# Estimates from a network trained on simulations for real and hypothetical materials

Calculations on (SnO₂)₀.₆₁(ZnO)₀.₂(SiO₂)₀.₁₉ glass with ML-r²SCAN with HSE06's shift (remark: a learned potential made the glass; this method failed a lab check) yield an estimated Tauc gap of 2.67 eV. With ML-r²SCAN+rVV10, we obtain for K₃AcBr₆ in P2₁/c a formation energy of -2.13 eV/atom. Calculations on Mg2CdSb9As5S18 in Cm with ML-r²SCAN+D4 yield a bulk modulus of 27.4 GPa. Calculations on LiAlB4C4 in C2/m with ML-r2SCAN yield a formation energy of -0.17 eV/atom. Calculations on PtSn2 on SiGe(110) with ML-r²SCAN with HSE06 band edges (remark: this method failed a lab check) yield an electron barrier of 0.83 eV. Calculations on a (001) slab of TlBi in P4/nmm with ML-r2SCAN yield an adsorption energy of F by r2SCAN of -0.14 eV. With an ML model of the study of a defect (r²SCAN, against HSE06's band edges), we obtain for the F_O defect in KNa₂VO₄ in I4̄2m (remark: further charges may be stable) a defect's formation energy in mid-gap, under the growth that favours it of 0.48 eV. With ML-r2SCAN, we obtain for TiCe₇O₁₆ in Immm a mean linear thermal expansion at 300 K of 9.4 ppm/K. Calculations on B₃O in P6₃/mcm with ML-r2SCAN yield a formation energy of -0.92 eV/atom. With ML-r²SCANh, we obtain for HgAsP in Pna2₁ (remark: without LO-TO splitting) a highest zone-center phonon frequency of 407 cm-1. Calculations on the (1-10) surface of C16H10Br2O3 in P-1 (from the bulk band edges) with ML-r²SCAN+rVV10 yield an ionization energy of 5.64 eV. Calculations on a (015) slab of Ag₂Mo₉Pt in Immm with ML-r2SCAN yield a surface energy of 2.51 J/m2.